Estimated by a model fitted to DFT

Ir2P(100) deposited on Zr5Ge3(10-10)
functional: estimated r2SCAN+rVV10
work of separation W_sep: 5.4 J m-2

Ga(111) deposited on hexagonal C(0001)
functional: estimated r2SCAN+rVV10
work of separation W_sep: 0.4 J m-2

TaC(100) deposited on KH(100)
functional: estimated r2SCAN+rVV10
remark: this method failed a lab check: work of separation
work of separation W_sep: 0.7 J m-2

YGe3(010) deposited on Ti5Si3(10-11)
functional: estimated r2SCAN+rVV10
work of separation W_sep: 3.4 J m-2

F-43m BP(111)B on P63/mmc MoS2(0001)
functional: estimated r2SCAN+rVV10
work of separation W_sep: 0.5 J m-2

RuAl(110) bonded to CaWO4(001)
functional: estimated r2SCAN+rVV10
remark: this method failed a lab check: a work of adhesion's change between two substrates
work of separation W_sep: 0.9 J m-2

Cd(0001) on CaSnO3(001) (orthorhombic perovskite structure)
functional: estimated r2SCAN+rVV10
remark: this method failed a lab check: a work of adhesion's change between two substrates
work of separation W_sep: 0.8 J m-2

BiCuS2(001) deposited on LaCuOSe(102)
functional: estimated r2SCAN+rVV10
work of separation W_sep: 0.7 J m-2

YPt2(111) deposited on ZrB2(10-11)
functional: estimated r2SCAN+rVV10
work of separation W_sep: 3.5 J m-2

Ta2N(10-10) deposited on BaSiO3(001)
functional: estimated r2SCAN+rVV10
remark: this method failed a lab check: work of separation
work of separation W_sep: 1.2 J m-2

VN(100) deposited on Sr(0001)
functional: estimated r2SCAN+rVV10
work of separation W_sep: 1.2 J m-2

Cu(100) deposited on Y3TaO7(100)
functional: estimated r2SCAN+rVV10
remark: this method failed a lab check: work of separation
work of separation W_sep: 0.8 J m-2